Surrogate-model predictions

{"formula": "Pd(100) (Fm-3m)/Cr3Si(110) (Pm-3n) stack", "xc": "ML-predicted r2SCAN+rVV10", "work of separation [J/m²]": 4.84}